Machine-learning estimates, not calculations

monoclinic HfO₂ [P2₁/c, no. 14], As_Hf–N_O | ML-predicted HSE | binding energy Eb (positive = bound) for As_Hf′′′ + N_O′ ⇌ (As_Hf-N_O)′′′′: -0.63 eV
4H-SiC [P6₃mc, no. 186], migration of the S_Si–Va_Si pair, -1 charge state | estimated r²SCAN | migration barrier: 4.46 eV
α-Al₂O₃, Li_Al–P_O | estimated HSE | binding energy Eb (positive = bound) for Li_Al′′ + P_O′ ⇌ (Li_Al-P_O)′′′: -0.84 eV
Si, C_Si–Mnᵢ | ML-predicted HSE | binding energy Eb (positive = bound) for C_Si× + Mnᵢ× ⇌ (C_Si-Mnᵢ)×: 0.19 eV
GaN, P_N–Cᵢ | ML-predicted HSE | binding energy Eb (positive = bound) for P_N• + Cᵢ•• ⇌ (P_N-Cᵢ)•••: 0.99 eV